Estimated by a model fitted to DFT

InGaZnO4 (P2/m), complex of a Ga self-interstitial and As replacing O, compositionally ordered alloy by surrogate HSE (remark: shallow levels aren't counted) -> triple donor level (3+/2+) above E_v 0.8 eV